Task: estimate the ML-DFT (r2SCAN) result for ZnVGe2 (Pbam).
Answer: μ_0M 0.003 T